# Surrogate-model predictions (not simulated directly)

tetragonal Ba2Nb5O9(001)/tetragonal WO3(001) interface by ML-r2SCAN+rVV10 (remark: this method failed a lab check) => work per unit area to separate the interface into two free surfaces 1.6 J/m^2